Surrogate-model predictions

Pmn21 Cu3AsS4(010) on Pmn21 Cu2CdSiS4(010)
functional: ML-predicted r2SCAN+rVV10
work of separation: 0.82 J m-2

MgCu2(111)/Ta5Si3(110) junction
functional: ML-predicted r2SCAN+rVV10
work of separation: 3.61 J m-2

AgScSe2(10-10)/TlErS2(0001) junction
functional: ML-predicted r2SCAN+rVV10
work of separation: 0.42 J m-2

Fm-3m ScSe(100) on Pnma Sb2S3(100)
functional: ML-predicted r2SCAN+rVV10
remark: this method failed a lab check: work of separation
work of separation: 0.94 J m-2

Pm-3m ScPt3(100) on I4/mmm Rb2CaH4(001)
functional: ML-predicted r2SCAN+rVV10
remark: this method failed a lab check: work of separation
work of separation: 1.17 J m-2

Co2MnSi(111)/NaHF2(01-12) junction
functional: ML-predicted r2SCAN+rVV10
remark: this method failed a lab check: work of separation
work of separation: 0.72 J m-2

Rh(111)/CoSi(110) (FeSi structure) interface
functional: ML-predicted r2SCAN+rVV10
remark: this method has passed no lab check, and failed one on pairs that react
work of separation: 4.18 J m-2

TiSi2(010) [Cmcm]/Mg(10-10) junction
functional: ML-predicted r2SCAN+rVV10
work of separation: 1.9 J m-2

hexagonal NbN(10-11)/YGe3(010) junction
functional: ML-predicted r2SCAN+rVV10
work of separation: 3.36 J m-2

β-Co(100)/CoGa3(001) junction
functional: ML-predicted r2SCAN+rVV10
work of separation: 3.37 J m-2

TmAu(110)/PbI2(0001) [4H polytype] junction
functional: ML-predicted r2SCAN+rVV10
remark: this method failed a lab check: work of separation
work of separation: 0.76 J m-2

PbTe(100)/cubic GaN(110) junction
functional: ML-predicted r2SCAN+rVV10
work of separation: 1 J m-2

Fddd TiSi2(001) on Fm-3m HoAs(100)
functional: ML-predicted r2SCAN+rVV10
work of separation: 1.58 J m-2

Nb3Se4(10-10)/Ba2HfS4(001) junction
functional: ML-predicted r2SCAN+rVV10
remark: this method failed a lab check: work of separation
work of separation: 0.89 J m-2

Mo2C(010)/Pt(110) junction
functional: ML-predicted r2SCAN+rVV10
work of separation: 4.9 J m-2

Pb(111) on IrO2(100) (rutile structure)
functional: ML-predicted r2SCAN+rVV10
remark: this method has passed no lab check, and failed one on pairs that react
work of separation: 1.81 J m-2

Ti2O(0001)/MoSe2(0001) junction
functional: ML-predicted r2SCAN+rVV10
remark: this method failed a lab check: work of separation
work of separation: 1.92 J m-2

Pd3B(001)/HfS2(0001) junction
functional: ML-predicted r2SCAN+rVV10
remark: this method failed a lab check: work of separation
work of separation: 0.85 J m-2

Nb3B4(001)/SrO(100) junction
functional: ML-predicted r2SCAN+rVV10
remark: this method failed a lab check: work of separation
work of separation: 0.92 J m-2

Ru2Si(001)/CaZn2P2(10-11) junction
functional: ML-predicted r2SCAN+rVV10
remark: this method failed a lab check: work of separation
work of separation: 1.85 J m-2

ZrGe(001)/VNi3(101) junction
functional: ML-predicted r2SCAN+rVV10
work of separation: 3.7 J m-2

Au(111)/MnTiO3(0001) junction
functional: ML-predicted r2SCAN+rVV10
remark: this method failed a lab check: work of separation
work of separation: 0.99 J m-2

MgSe2(100)/KBr(100) junction
functional: ML-predicted r2SCAN+rVV10
work of separation: 0.35 J m-2

P-3m1 Sc2C(0001) on Pm-3m TaIr3(111)
functional: ML-predicted r2SCAN+rVV10
work of separation: 4.51 J m-2